Approximate values from a learned model for real and hypothetical materials (not calculations):

Calculations on the a-Nb<sub>0.8</sub>Ge<sub>0.2</sub>O<sub>2.4</sub>/Ge interface with ML-r2SCAN with hybrid band edges (remark: a learned potential made the glass; this method failed a lab check) yield an electron injection barrier of 1.14 eV.